Rough figures, taken from calculations and perturbed at random.

Method: approximate r2SCAN+rVV10 with HSE06 band edges; property: hole barrier; structure: hexagonal CrSb(101̄0)/tetragonal Si₃Ge(210) [diamond structure (310)] (remark: this method failed a lab check: a barrier's change between two metals on one substrate); value: -0.08 eV.
Within approximate r2SCAN+rVV10, the work of separation for P63/mmc AuSn(0001) on F-43m SiGe(110) (remark: this method failed a lab check: work of separation) comes to about 1.96 J/m².
Going by approximate HSE06, the binding energy (positive if they attract) (between neutral defects) for C on N's site next to interstitial H in Si2N2O (Cmc21) should be about 4.6 eV.
Evaluating the top of the highest hop in which the guest moves for the La–vacancy pair moving on the Sn sublattice in rutile stannic oxide (P4₂/mnm, charge state -5) (remark: The guest and the vacancy have formal charges of one sign, so they may repel, and be kept together only by the definition) with approximate HSE06 gives about 0.76 eV.
Entry for monoclinic MgWO₄(010) on orthorhombic Ge₂ON₂(010): approximate r2SCAN+rVV10 with HSE06 band edges conduction offset (film less substrate) = -1.2 eV.
Result for a complex of H at an interstitial site and a N vacancy in β-silicon nitride (P6₃/m), approximate HSE06 level, metastable transition level below conduction band (-1/-2): about 2.5 eV.
If you need the segregation energy (from the interior of Ge) for Li as an interstitial at the interface of GaAs on Ge(001) (1.55×10¹⁴ per cm²), approximate r²SCAN gives -0.1 eV.
With exchange and correlation described by approximate HSE06, the binding energy (positive if they attract) (between neutral defects) for N on Si's site next to Se on Si's site in diamond cubic Si (Fd-3m) is about 3.0 eV.
Using approximate r²SCAN, we find that the segregation energy at the deepest site for phosphorus in palladium at 400 K is about -1.81 eV.
Going by approximate HSE06, the energy relative to the main interface site (as an interstitial, in the interior of Si) for interstitial H at the Ge/Si(111) interface (incorporated dose: 1.95x10^14 at/cm2) should be 0.1 eV.
[approximate r²SCAN] The upper bound on the migration barrier (in all three dimensions) for the B–vacancy pair moving on the C sublattice in 4H-silicon carbide (P6₃mc, charge state -1) is 4.69 eV.
System: a complex of H at an interstitial site and As substituting for N in wurtzite gallium(III) nitride; functional: approximate HSE06; binding energy (positive if they attract) (between neutral defects): about -0.03 eV.
In approximate r2SCAN+rVV10 with HSE06 band edges, the electron barrier from the lower sheet into the upper associated with the 2D heterostructure HgI₂/GaSe is about 0.01 eV.
